Estimates, from a fitted model

# ML-estimated coefficient of thermal conductivity [W/m·K]
Pb0.5Ni0.5Se, 1.15
CuCeSeO, 2.17
tetragonal P2Se0.79S1.21O3 (No. 120), 2.83
Sc2Se3, 2.88
Sb4O5, 2.97
Ca4Zr3S10, 1.74
Gd1.98Ni0.02O3, 4.50
Mg2Si0.67Ge0.33, 3.98
KY0.9Sc0.1S2, 3.40
EuOAlSe2, 1.88
ZnSiTeFe2Se4, 1.66
GaAgGe4O10, 2.59
SrSCO5, 1.89
CoSSbCl2, 1.24
Mn2MoAs12, 3.42
GaAlTm, 21.7